# Estimates from a network trained on simulations for known or invented materials (not calculations)

At the ML-r2SCAN level, hexagonal Hf8Ba10Si10Ge2C5 [P63/mmc] shows a luminous transmittance T_lum for a 10 nm thin film of 33.0 %.
At the ML-r2SCAN+rVV10 and r2SCAN level, tetragonal Mg5Ca5Te2S8 [I-4m2] shows a total infrared absorption intensity of 8239 km/mol.
At the ML-r2SCAN level, tetragonal BiRhRuO6 (bismuth rhodium ruthenium oxide) [P42nm] shows a net magnetization of 0.021 T.
According to ML-r2SCAN+rVV10, Al(100)/PtSi(101) has a contact potential difference Φ(Al) − Φ(PtSi) of -0.79 eV.